| formula | functional | remark | result |
|---|---|---|---|
| amorphous La$_{0.44}$Si$_{0.24}$Ta$_{0.19}$Sc$_{0.13}$O$_x$ | ML-HSE06 | a learned potential made the glass | predicted bandgap with tail states 5.34 eV |
| In$_{0.75}$Ga$_{0.25}$As$_{0.8125}$Sb$_{0.1875}$–AlAs$_{0.3125}$Sb$_{0.6875}$ heterointerface on InP(001) | ML-HSE06 + SOC | this method failed a lab check | CBO (AlAs$_{0.3125}$Sb$_{0.6875}$ relative to In$_{0.75}$Ga$_{0.25}$As$_{0.8125}$Sb$_{0.1875}$) 0.96 eV |